Surrogate-model predictions

crystal; functional; remark; result
Ba (110)/pseudobrookite-type Ta3N5 (110); estimated r2SCAN+rVV10; this method failed its lab check; interfacial cleavage energy 1.45 J/m^2
I4/mmm MoSi2(001) on P212121 BeO2H2(001); estimated r2SCAN+rVV10; this method failed a lab check: work of separation; work of separation (WoS) 1.1 J/m^2
P-3m1 Ta2C(0001) on R-3m RbTmS2(0001); estimated r2SCAN+rVV10; this method failed a lab check: work of separation; work of separation (WoS) 0.4 J/m^2
cubic K2SnCl6 (100) covered by cubic TaC (100); estimated r2SCAN+rVV10; this method failed a lab check: work of separation; work of separation (WoS) 0.39 J/m^2
orthorhombic Gd3GaO6 (110) covered by cubic Y2O3 (110); estimated r2SCAN+rVV10; -; work of separation (WoS) 1.8 J/m^2
cubic CoGa (110) covered by hexagonal Ho (0001); estimated r2SCAN+rVV10; -; work of separation (WoS) 3.29 J/m^2
Cmc21 Sr2Nb2O7(010) on Cmc21 ZrGeTe4(010); estimated r2SCAN+rVV10; -; work of separation (WoS) 0.23 J/m^2
tetragonal TaRu (110) covered by tetragonal Ta3B2 (110); estimated r2SCAN+rVV10; -; work of separation (WoS) 6.54 J/m^2